Estimated by a model fitted to DFT

P63/mmc Be(0001) on Pm-3n V3Sb(100) was studied in ML-r²SCAN+rVV10, where its work of separation equals 2.97 J/m². R-3 BaSnF6(10-10) on Fm-3m Cs2PbCl6(100) was studied in ML-r²SCAN+rVV10, where its work of separation equals 0.36 J/m². Within ML-r²SCAN+rVV10, a film of Cr(110) on N-terminated Ti3AlN(111) (antiperovskite type) (remark: this method has passed no lab check, and failed one on pairs that react) is found to have a work of separation of 4.13 J/m². Pm-3m SrTl(110) on P63/mmc Tl(10-10) was studied in ML-r²SCAN+rVV10, where its work of separation equals 1.02 J/m². a film of Ti(0001) on Ta-terminated Ta2N(0001) (ε-Fe2N type) was studied in ML-r²SCAN+rVV10 (remark: this method has passed no lab check, and failed one on pairs that react), where its work of separation equals 5.13 J/m². a film of orthorhombic PbBr2(001) on tetragonal TlInSe2(100) was studied in ML-r²SCAN+rVV10, where its work of separation equals 0.3 J/m². a film of Ir(111) on BaO(110) (rock salt type) was studied in ML-r²SCAN+rVV10 (remark: this method failed a lab check: a work of adhesion's change between two substrates), where its work of separation equals 1.21 J/m². Within ML-r²SCAN+rVV10, a film of hexagonal LaGa2(0001) on cubic ScB12(100) is found to have a work of separation of 2.99 J/m². P63/mmc Co(10-11) on Pbcn AlTaO4(010) was studied in ML-r²SCAN+rVV10 (remark: this method failed a lab check: work of separation), where its work of separation equals 1.31 J/m². Within ML-r²SCAN+rVV10, Pm-3m TbMg(100) on I41md TaP(001) is found to have a work of separation of 3.61 J/m². Within ML-r²SCAN+rVV10, a film of cubic TiC(100) on tetragonal Pt3Ge(211) is found to have a work of separation of 2.86 J/m². P63/mmc Re(10-11) on Fm-3m Al(110) was studied in ML-r²SCAN+rVV10, where its work of separation equals 4.23 J/m². a film of hexagonal BaAgP(11-20) on cubic InAs(111)A was studied in ML-r²SCAN+rVV10, where its work of separation equals 1.01 J/m². Within ML-r²SCAN+rVV10, a film of tetragonal ZnF2(110) on cubic CdTe(100) is found to have a work of separation of 0.4 J/m². a film of cubic Ba3SnO(110) on hexagonal Zr5Si3(10-10) was studied in ML-r²SCAN+rVV10, where its work of separation equals 2.11 J/m². a film of tetragonal InGaSb2(001) [zincblende (100)] on orthorhombic ZnCl2(010) was studied in ML-r²SCAN+rVV10, where its work of separation equals 0.74 J/m². La(111) on OsB2(110) (ruthenium diboride structure) was studied in ML-r²SCAN+rVV10 (remark: this method has passed no lab check, and failed one on pairs that react), where its work of separation equals 3.28 J/m². Within ML-r²SCAN+rVV10, a film of cubic LaRh2(110) on tetragonal GeO2(100) (remark: this method failed a lab check: work of separation) is found to have a work of separation of 2.03 J/m². Within ML-r²SCAN+rVV10, a film of L12 TmIn3(100) on CuAu-I-type MnPt(110) is found to have a work of separation of 2.78 J/m². a film of cubic Cu3NbS4(110) on cubic Cs2PbCl6(110) was studied in ML-r²SCAN+rVV10, where its work of separation equals 0.68 J/m². a film of orthorhombic Ni2Si(001) on orthorhombic Sr2SnS4(010) was studied in ML-r²SCAN+rVV10 (remark: this method failed a lab check: work of separation), where its work of separation equals 1.04 J/m². Within ML-r²SCAN+rVV10, a film of orthorhombic SrSn(001) on M-GdNbO4(110) (remark: this method failed a lab check: work of separation) is found to have a work of separation of 1.37 J/m². Within ML-r²SCAN+rVV10, Cmc21 Cs2S3(010) on Fm-3m LiCl(100) is found to have a work of separation of 0.23 J/m². a film of tetragonal TiAl3(001) on full-Heusler Co2MnSn(100) was studied in ML-r²SCAN+rVV10, where its work of separation equals 4.59 J/m².